# Estimates from a network trained on simulations for real and hypothetical materials

Rb2CeAcSe4 (P2/m) / ML-r2SCAN+rVV10 shifted to the HSE06 gap / lowest photon energy with direct absorption coefficient α_dir ≥ 1 μm⁻¹: 3.78 eV
HfAlSi4B4C4 (I4/mmm) / ML-r2SCAN / resistivity–mean free path product along the best axis: 17.7 ×10⁻¹⁶ Ω m²
SrVOF5 (Pbcm) / ML-r2SCAN / κ_min: 0.830 W/mK
junction between Ge0.25Si0.75 and Si grown on Si0.96875Sn0.03125(110) / ML-HSE06 + SOC / estimated Eg(Si): 1.10 eV
SiGe2TeOs3Se2 (Pmn2_1) / ML-r2SCAN / polaron binding energy E_pol (electron): 10 meV
GaNi3Ca2Si4 (P-4m2) / ML-r2SCAN / reflectance at the local minimum of the reflection spectrum: 38.8 %
GaTlAlP3 (Cc) / ML-r2SCAN+rVV10 and r2SCAN / integrated molar absorption coefficient of the strongest IR band: 468 km/mol
Zr4BiTe3 (P-6m2) / ML-r2SCAN / speed of sound (longitudinal): 4.53 km s⁻¹
Mg2Ca2GeSi (P4mm) / ML-r2SCAN / negative ratio of transverse to axial strain: 0.183
Bi2In4ZnZrMg (P1) / ML-r2SCAN+rVV10 / transverse sound velocity: 1.59 km s⁻¹
Ba3Co8 (Immm) / ML-r2SCAN / ε2 at 5 eV excluding the intraband (Drude) term: 4.02
junction between MgTe0.25S0.75 and Ga0.4375In0.5625P grown on GaAs(001) / ML-HSE06 + SOC / estimated Eg(MgS0.75Te0.25): 2.80 eV
CeAcCsFrSe4O16 (R3m) / ML-r2SCAN+U / energy offset ΔE to the next same-spin valence band: 2.051 eV
Ga7AsN8 (Cm) / ML-HSE06 / estimated direct gap Eg^dir: 3.03 eV
LiRbSi (C2/m) / ML-r2SCAN+rVV10 / cohesive energy per atom: 2.51 eV atom⁻¹
Ca3NiPt2 (P-1) / ML-r2SCAN / energy of formation including the spin-orbit interaction: -0.67 eV atom⁻¹
LaZnLiP2 (R3m) / ML-r2SCAN / E-modulus: 107 GPa
La6Cr10Ge52Mo2Au3 (P4mm) / ML-r2SCAN / optical absorption per unit volume of a small spherical particle in water between 700 and 1350 nm: 2.73 μm²/μm³
LiEr3Na2 (Cmmm) / ML-r2SCAN / Fermi-level density of states: 0.86 per eV per atom
Co2La2SrO7 (I4mm) / ML-r2SCAN+U / separation between the lowest conduction band and the next one of the same spin: 0.10 eV
AlPdTm (Pnma) / ML-r2SCAN / ε2 at 0.75 eV excluding the intraband (Drude) term: 50.4
AgBS2 (P2_1) / ML-r2SCAN / phonon free energy at 100 K: 50.8 meV/atom
Zr8CaP2 (C2/m) / ML-r2SCAN / 11 component of the elastic stiffness tensor in Voigt notation: 141 GPa
Cs2LiN3H6 (P4_2/m), (100) face, from the bulk band edges / ML-r2SCAN / electron affinity (EA): 0.28 eV